Surrogate-model predictions

We ran ML-HSE06 on Sn on Si's site next to vanadium (V, which isn't a vacancy) on Si's site in 4H-SiC in P63mc and found that its binding energy (positive if they attract) (Sn_Si(0) + vanadium_Si(0) → Sn_Si–vanadium_Si(0)) is 0.09 eV.

We ran surrogate HSE06 on Lu on Zr's site next to interstitial Zr in HfZrO4 in Pc (an ordered alloy) and found that its energy gain upon Lu_Zr(-1) + Zr_i(-2) → Lu_Zr–Zr_i(-3) is 0.03 eV.

When the H interstitial next to the Ti_Sc substitutional defect in cubic Sc2O3 in Ia-3 is calculated with ML-estimated HSE06, the binding energy associated with Ti_Sc(0) + H_i(-1) → Ti_Sc–H_i(-1) is 0.21 eV.

When an interstitial Co atom directly beside Zn on the B sublattice in c-BN is calculated with ML-HSE06 (remark: shallow levels aren't counted), the E(-1/-2) − E_VBM is 5.75 eV.

We ran ML-HSE06 on a Cd atom occupying an In site paired with Ga substituting for In in zinc-blende InP and found that its binding energy (positive if they attract) (Fermi level at the conduction band's bottom) is 0.01 eV.

When Cu occupying one Ce site adjacent to the O monovacancy in cubic CeO2 is calculated with ML-HSE06, the neutral binding energy is 4.89 eV.

We ran ML-r2SCAN on Hf migration by the vacancy mechanism in ZnSe in F-43m (zinc-blende, on Zn's site, paired with a vacancy of Zn, charge 0) and found that its migration enthalpy is 1.59 eV.

We ran surrogate HSE06 on a complex of Mg on the Ge sublattice and Ga at a site normally held by Ge at nearest-neighbour separation in SiGe, ordered as zinc blende (the real alloy is random) and found that its stabilization energy of the pair in Ga_Ge(-1) + Mg_Ge(0) + h⁺ → Ga_Ge–Mg_Ge(0) is 0.41 eV.